Calculated results with some random noise added

At the approximate HSE06 hybrid DFT level, the Nb–O complex (Nb_Hf–O_i) in monoclinic HfO2 shows a pair binding energy for Nb_Hf^{+} + O_i^{+} ⇌ (Nb_Hf-O_i)^{2+} (positive means attraction) of -0.2 eV.